Learned estimates of DFT results for possibly hypothetical materials (not calculations)

When Ca<sub>8</sub>LaNiRh<sub>6</sub>V (space group P4mm) is calculated with ML-r2SCAN meta-GGA, the shear modulus is 24.6 GPa.